ML estimates for real and hypothetical materials (not simulated directly):

With an ML model of the study of adsorption in HSE06 (starting from r²SCAN's structures), we obtain for the (211) facet of CFNSeSn (Pnma, orthorhombic) a sulfur adsorption energy calculated with the HSE06 hybrid functional of 0.85 eV.
With ML-RPBE, we obtain for the (111) facet of CoCuN2Ni2Ti2 (P-4m2, tetragonal) a N adsorption energy (RPBE) of -0.54 eV.
With ML-RPBE, we obtain for the (112) facet of Ag4V2Yb (I4/mmm, tetragonal) a RPBE adsorption energy of NH2 of -0.88 eV.
Calculations on the (10-10) surface of BaHfAs2 (P63/mmc) with ML-RPBE yield an O adsorption energy (RPBE) of -0.60 eV.